Formula & Space group & Theory & Bulk modulus K [GPa] \\
\hline
Sr8Hf4Ti3O22 & Fmm2 & ML-r²SCAN & 157 \\
tetragonal Mg₂TePPb₂ & P4/mmm & ML-r²SCAN & 50.0 \\
monoclinic Ce₆PtTe & C2/m & ML-r²SCAN+rVV10 & 45.3 \\
Ba6Al6CoCu8Sn10 & P-6m2 & ML-r²SCAN & 59 \\
orthorhombic LiBeSnGe₂Au & Cmc2₁ & ML-r²SCAN & 70 \\
orthorhombic LaSc₅Zn₆ & Immm & ML-r²SCAN & 74 \\
triclinic Nd₇B₈Si₈Te₂SeS₂ & P1 & ML-r²SCAN+rVV10 & 97 \\
monoclinic Na₂CeGeTe₄ & P2/m & ML-r²SCAN+rVV10 & 33.2 \\